Values estimated by a neural network for materials that may not exist.

[ML-r2SCAN with HSE06's shift] amorphous In68Sb13Se19 (remark: a learned potential made the glass; this method failed a lab check): predicted Tauc gap = 0.31 eV
[ML-HSE06 hybrid DFT] francium yttrium fluoride (FrY2F7) (space group Cmmm): predicted band gap = 8.61 eV
[ML-r2SCAN+rVV10] MgCdHgTe3 (space group Imm2) (remark: without LO-TO splitting): highest zone-center phonon = 256 cm⁻¹
[ML-r2SCAN meta-GGA] AuV on amorphous HfO2 (remark: a learned potential made the glass): unrelaxed work of separation = 1.92 J/m²
[ML-r2SCAN+rVV10 with HSE06 band edges] Ta2AlC(0001)/AgAlO2(11-20) (remark: this method failed a lab check): electron barrier = 0.70 eV
[ML-r2SCAN meta-GGA] Ge3 Se2 Sn4 Te5 (space group C2/m): predicted band gap = 0.21 eV
[ML-r2SCAN meta-GGA] Al1 Co2 Cu1 Hf1 Sn2 V2 (space group Amm2), (010) face: work function = 4.33 eV
[ML-r2SCAN+U] cobalt iron technetium oxide (CoFe2TcO6) (space group R3): electron effective mass = 5.4 electron masses
[ML-r2SCAN+rVV10] Cu(100) on TmOI(001) (remark: this method failed a lab check): work of separation = 0.43 J/m²
[ML-r2SCAN+rVV10 with HSE06 band edges] MnAs(10-11)/Bi2Te2Se(0001) (remark: this method failed a lab check): electron barrier = -0.84 eV
[ML-r2SCAN+rVV10] amorphous 67SnO2·20HfO2·13ZnO (remark: a learned potential made the glass): formation energy = -2.13 eV/atom
[ML-r2SCAN meta-GGA] a-HfO2–crystalline Al3RuN4 interface (remark: a learned potential made the glass): unrelaxed work of separation = 2.71 J/m²